{"formula": "PaPt2In", "sg": "Pnma", "xc": "ML-r2SCAN", "reflectance (550 nm) [%]": 52}
{"formula": "La4Fe2Co2Si4Ni3", "sg": "P-1", "xc": "ML-r2SCAN", "wavelength (dip in reflectance) [nm]": 497}
{"formula": "Au2AsSi2", "sg": "C2/m", "xc": "ML-r2SCAN", "interband ε2 (2 eV)": 15}
{"formula": "Sr3In2Al", "sg": "Pnma", "xc": "ML-r2SCAN", "resistivity times mean free path [×10⁻¹⁶ Ω m²]": 46}
{"formula": "CuMgCr4Se8", "sg": "F-43m", "xc": "ML-r2SCAN", "vibrational free energy (1000 K) [meV/atom]": -381}
{"formula": "aluminium phosphite", "sg": "P63/m", "case": "evaluated at temperature T = 300 K", "xc": "ML-r2SCAN", "frequency below which heat is carried (50%) [cm-1]": 63}
{"formula": "Sr2Cu7Zn12", "sg": "P-6", "xc": "ML-r2SCAN", "density [g/cm³]": 7.1}
{"formula": "Cs2PbPuO4", "sg": "P2/m", "xc": "ML-r2SCAN shifted to the HSE06 gap", "refractive index at 589 nm": 2.2}
{"formula": "Cmcm LaRh(010) on P42/mnm RuO2(110), fit 3", "xc": "ML-r2SCAN+rVV10", "contact potential [eV]": -2.8}
{"formula": "BaMg14ZnO16", "sg": "Cmmm", "xc": "ML-r2SCAN+U", "density [g/cm³]": 4.0}
{"formula": "La3Bi2AsSe3S6", "sg": "C2/m", "xc": "ML-r2SCAN+rVV10", "hydrostatic bulk modulus [GPa]": 39}
{"formula": "TmCr2GePO8", "sg": "P-1", "xc": "ML-r2SCAN shifted to the HSE06 gap", "onset of direct absorption at 10 per μm [eV]": 5.1}